Approximate values from a learned model for materials that may not exist (not simulated directly):

Crystal & Functional & Remark & Work of separation [J/m²] \\
\hline
Fm-3m BaS(100) on F-43m ZnTe(110) & ML-r2SCAN+rVV10 & this method failed a lab check & 0.35 \\
face-centered cubic Al (110)/hexagonal LaSeF (10-10) & ML-r2SCAN+rVV10 & this method failed a lab check & 0.57 \\
P-1 Mg2V2O7(001) on I-42d SiO2(101) & ML-r2SCAN+rVV10 & this method failed a lab check & 2.02 \\
bct In (101)/hexagonal Ru (0001) & ML-r2SCAN+rVV10 & this method failed a lab check & 2.97 \\
cubic MgAl2O4 (110)/zinc-blende BN (110) & ML-r2SCAN+rVV10 & this method failed a lab check & 1.63 \\
half-Heusler YPtSb (110)/trigonal Sm2O2S (01-11) & ML-r2SCAN+rVV10 & this method failed a lab check & 0.94 \\
rhombohedral LiRhO2 (10-14)/trigonal CaMg2As2 (0001) & ML-r2SCAN+rVV10 & this method failed a lab check & 1.76 \\
orthorhombic Hf3AlN (001)/orthorhombic PdSe2 (001) & ML-r2SCAN+rVV10 & this method failed a lab check & 2.74 \\
Pbca ZnSb(100) on F-43m SiC(110) & ML-r2SCAN+rVV10 & this method failed a lab check & 1.74 \\
hexagonal Zr5Si3 (0001)/cubic BP (100) & ML-r2SCAN+rVV10 & this method failed a lab check & 3.57 \\
P-3m1 ZrS2(0001) on P63/mmc InGaO3(10-10) & ML-r2SCAN+rVV10 & this method failed a lab check & 0.38 \\
hexagonal Nb3S4 (10-10)/monoclinic Bi2Se3O10 (110) & ML-r2SCAN+rVV10 & this method failed a lab check & 1.46 \\
orthorhombic BeSiN2 (010)/cubic perovskite SrMnO3 (111) & ML-r2SCAN+rVV10 & this method failed a lab check & 2.36 \\
cubic MgTe2 (110)/tetragonal CuInSe2 (110) & ML-r2SCAN+rVV10 & this method failed a lab check & 0.59 \\
P63mc CdS(0001)A on R-3 ZnPdF6(01-12) & ML-r2SCAN+rVV10 & this method failed a lab check & 0.78 \\
body-centered cubic Nb (100)/face-centered cubic Ac (100) & ML-r2SCAN+rVV10 & this method failed a lab check & 2.07 \\
rhombohedral BaTiO3 (11-20)/chalcopyrite CuAlTe2 (001) & ML-r2SCAN+rVV10 & this method failed a lab check & 0.60 \\
Cmcm Zr3AlN(001) on I4/mmm In(101) & ML-r2SCAN+rVV10 & this method failed a lab check & 2.24 \\
Pn-3m SiC2N4(110) on Cmcm TlI(111) & ML-r2SCAN+rVV10 & this method failed a lab check & 0.32 \\
orthorhombic YGe3 (010)/trigonal BaMg2As2 (0001) & ML-r2SCAN+rVV10 & this method failed a lab check & 1.31 \\
P212121 BeO2H2(011) on I-42d CuAlS2(101) & ML-r2SCAN+rVV10 & this method failed a lab check & 0.84 \\
Fm-3m CoSi2(111) on P-3m1 CaCd2P2(0001) & ML-r2SCAN+rVV10 & this method failed a lab check & 1.20 \\
scheelite ZrGeO4 (001)/fcc Cu (110), fit 2 & ML-r2SCAN+rVV10 & this method failed a lab check & 1.17 \\
cubic PtSn2 (111)/tetragonal TeO2 (110) & ML-r2SCAN+rVV10 & this method failed a lab check & 0.59 \\